compound; space group; case; method; result
In₂Co₇Cu₇N₄ (3 3 1); #225; -; ML-r2SCAN; H₂O adsorption energy (r2SCAN) -0.67 eV
Ta4NbW3; Pmmm; (102) surface; an ML model of the study of adsorption in HSE06 (starting from r2SCAN's structures); HSE06-calculated hydrogen adsorption energy ΔE_H -1.15 eV
Zr₃O₄ (1 1 0); #217; -; an ML model of the study of adsorption in HSE06+D4 (starting from r2SCAN's structures); E_ads of CO (HSE06+D4) -2.75 eV
CaMgTl; P-62m; (10-11) surface; ML-r2SCAN; r²SCAN ΔE_ads(H) -0.56 eV